Estimates from a network trained on simulations for materials that may not exist.

compound	space group	case	method	remark	result
PdSb2O6(0001)	P-31m	-	ML-r²SCAN	-	ionization energy 6.4 eV
Cd(0001)/single-layer ZrS2 junction	-	-	ML-r2SCAN+rVV10	-	unrelaxed work of separation 0.6 J/m²
Ra2MnS3(111)	Pnma	from the bulk band edges	ML-HSE	-	ionization energy 4.4 eV
P63/mmc AuSn(0001) on Ia-3d Y3Al5O12(100)	-	-	ML-r2SCAN+rVV10 with HSE06 band edges	this method failed a lab check	electron barrier 2.3 eV
BaSm2Al2O7	P42/mbc	at 300 K	ML-r²SCAN	-	isotopically pure lattice thermal conductivity 6 W/(m K)
Mg3Ti4Cu4SnRh4(001)	P4/mmm	-	ML-r²SCAN	-	work function 3.9 eV
amorphous SiSbTeSe (atomic ratio Si:Sb:Te:Se = 30:20:29:21)	-	-	ML-r2SCAN with HSE06's shift	a learned potential made the glass; this method failed a lab check	predicted Tauc gap 1.0 eV
PdZrAlSi	Imm2	migration of the Si interstitial, path: the easiest	ML-r2SCAN on a learned potential's paths	-	migration barrier 1.0 eV
Ca2TiO4	Pnma	-	ML-r²SCAN	without LO-TO splitting	highest zone-center phonon 809 cm⁻¹
Fr9Rb3H4F8	P-1	-	ML-r²SCAN	-	hole mass 4 m_e
Ca2SiSn2Te6	Pc	at 300 K	ML-r2SCAN+rVV10	-	isotopically pure lattice thermal conductivity 0.5 W/(m K)
ordered Cs0.5RbNa1.5SbCl6	P3	-	ML-r2SCAN+rVV10	-	electron effective mass 1.6 electron masses
CoTaBa glass (atomic ratio Co:Ta:Ba = 65:20:15)	-	-	ML-r²SCAN	a learned potential made the glass	density 8.9 g/cm³
TlIn2AcBr6	R3	-	ML-r2SCAN+rVV10	-	bulk modulus 15 GPa
Sb2Te2Se(110)	Pnma	from the bulk band edges	ML-r2SCAN+rVV10	-	ionization energy 4.9 eV
MgI2(0001)/CuGaO2(11-20) heterojunction	-	-	ML-r2SCAN+rVV10 with HSE06 band edges	-	valence offset (film less substrate) -1.6 eV
VCd2SiAuS7	Cmmm	-	ML-r²SCAN	-	shear modulus 17 GPa
MgIn2(BO3)2	P-1	-	ML-r²SCAN	without LO-TO splitting	highest zone-center phonon 1324 cm⁻¹
CuGaS2	I-42d	Ga self-interstitial (Ga_i)	ML-HSE	further charges may be stable	transition level above valence band (0/-1) 2.1 eV
V7BRh10O34	C2221	-	ML-PBEsol+U	-	static dielectric constant 14
interface between CuZn(110) and MgTiO3(10−14)	-	-	ML-r2SCAN+rVV10 with HSE06 band edges	-	electron barrier 1.1 eV
amorphous Sn–Zn–B–Al–O (16.8 at.% Sn, 11.7 at.% Zn, 5.1 at.% B, 5.5 at.% Al and 61 at.% O)	-	-	ML-r²SCAN	a learned potential made the glass	static dielectric constant 13
cubic ZnS(100)/RuP2(101)	-	-	ML-r2SCAN+rVV10	this method failed a lab check	work of separation 1.5 J/m²
Sr3Ag6Cd5(110)	Immm	-	ML-r²SCAN	-	surface energy 0.7 J/m²
Ga26Sb8As9P9	P-1	temperature: 300	ML-r²SCAN	-	mean lattice thermal conductivity with one isotope of each element at 300 K by the Boltzmann equation in r2SCAN 15 W/(m K)
ordered Zr1.5Ti1.5ScAl4	Pm-3m	-	ML-GGA-PBEsol	-	phonon-limited resistivity at 300 K 40 μΩ cm
Hg3Se4(12-31)	P63/m	-	ML-GGA-PBEsol	-	work function 5.2 eV
CaTi(PO4)2(10-1)	C2/m	-	ML-r²SCAN	-	surface energy 0.6 J/m²
Ba2B2O5	P21/c	-	ML-r²SCAN	-	static dielectric constant 9
Mg6MnCoO8	P-1	neutral Mg vacancy, Mg-rich	ML-r2SCAN+U	-	formation energy 4.5 eV
Mn4InGeC2	P-6m2	-	ML-r²SCAN	-	plasma frequency 2.7 eV
Y5InS4	I4/m	-	ML-r²SCAN	-	formation energy -1.9 eV per atom